{"formula": "NaCuBeSnS4", "sg": "I-4", "case": "Ni on Cu's site", "xc": "ML-r²SCAN, against HSE06's band edges", "energy separation between the deepest defect level and the nearest band edge [eV]": 0.93}
{"formula": "triclinic CaLaMnO₆Sn", "sg": "P1", "xc": "ML-r²SCAN+U and HSE06", "largest longitudinal open-circuit electric field per unit uniaxial stress [mV m/N]": 13}
{"formula": "tetragonal Li₈N₂Te", "sg": "I4₁md", "xc": "ML-DFT (r2SCAN)", "highest electromechanical coupling k² in the thickness-shear mode [%]": 2.9}
{"formula": "monoclinic copper nickel fluoride Cu₂NiF₃", "sg": "C2/m", "xc": "ML-DFT (r2SCAN)", "estimated E_g (with SOC) [eV]": 0.04}
{"formula": "Pb2ThO4", "sg": "P42/nmc", "xc": "ML-r²SCAN+U", "estimated volumetric deformation potential of the energy gap [eV]": 2.00}
{"formula": "orthorhombic intermetallic Sr₅Mg₂Bi", "sg": "Aem2", "xc": "ML-DFT (r2SCAN)", "DOS at E_F with SOC [per eV per atom]": 0.619}
{"formula": "monoclinic Ag₆Ca₄Ga₂HfO₁₆Tc", "sg": "C2/m", "xc": "ML-r²SCAN shifted to the HSE06 gap", "direct absorption onset at α = 1 μm⁻¹ [eV]": 1.73}
{"formula": "tetragonal aluminum cesium oxide AlCsO₂", "sg": "P-4m2", "xc": "ML-r²SCAN+rVV10", "glass limit of κ_lat [W m-1 K-1]": 0.793}
{"formula": "orthorhombic ordered Sr₅Mg₀.₅Zn₀.₅O₆", "sg": "P2₁2₁2", "xc": "ML-r²SCAN+rVV10", "C33 [GPa]": 167}
{"formula": "SrMg2Ga4Al", "sg": "R-3m", "xc": "ML-DFT (r2SCAN)", "intensity reflection coefficient at 450 nm [%]": 74.2}
{"formula": "monoclinic intermetallic LaYAl₃Pd₂", "sg": "C2/m", "xc": "ML-DFT (r2SCAN)", "Debye temperature θ_D [K]": 306}
{"formula": "orthorhombic intermetallic SrRhZn", "sg": "Fmmm", "xc": "ML-DFT (r2SCAN)", "intensity reflection coefficient at 550 nm [%]": 50.0}